1. bilayer Gd$_2$CuO$_2$Br$_2$: ML-r2SCAN+rVV10 (remark: this method failed a lab check) work of separation 0.284 J/m²
2. bilayer Sr$_2$Ga$_2$Se$_5$: ML-r2SCAN+rVV10 (remark: this method failed a lab check) work of separation 0.277 J/m²
3. bilayer TaRuTe$_4$: ML-r2SCAN+rVV10 (remark: this method failed a lab check) work of separation 0.365 J/m²
4. bilayer BaLuTe$_2$F: ML-r2SCAN+rVV10 (remark: this method failed a lab check) work of separation 0.316 J/m²
5. bilayer CuTe: ML-r2SCAN+rVV10 (remark: this method failed a lab check) work of separation 0.344 J/m²
6. bilayer Nb$_2$RbSe$_4$: ML-r2SCAN+rVV10 (remark: this method failed a lab check) work of separation 0.357 J/m²
7. bilayer RhTeCl: ML-r2SCAN+rVV10 (remark: this method failed a lab check) work of separation 0.291 J/m²
8. bilayer MnTl$_2$Te$_4$: ML-r2SCAN+rVV10 (remark: this method failed a lab check) work of separation 0.372 J/m²
9. bilayer HfSiSe: ML-r2SCAN+rVV10 (remark: this method failed a lab check) work of separation 0.437 J/m²
10. bilayer Ti$_2$SbTe$_2$: ML-r2SCAN+rVV10 (remark: this method failed a lab check) work of separation 0.382 J/m²
11. bilayer PbSb$_2$S$_4$: ML-r2SCAN+rVV10 (remark: this method failed a lab check) work of separation 0.290 J/m²
12. bilayer InSe2: ML-r2SCAN+rVV10 (remark: this method failed a lab check) work of separation 0.302 J/m²
13. two-layer In$_2$Si$_2$O$_5$(OH)$_4$ (bulk space group 1): ML-r2SCAN+rVV10 (remark: this method failed a lab check) work of separation 0.426 J/m²
14. bilayer TiOBr: ML-r2SCAN+rVV10 (remark: this method failed a lab check) work of separation 0.232 J/m²
15. bilayer AlTe: ML-r2SCAN+rVV10 (remark: this method failed a lab check) work of separation 0.215 J/m²
16. bilayer NiVSe$_3$: ML-r2SCAN+rVV10 (remark: this method failed a lab check) work of separation 0.373 J/m²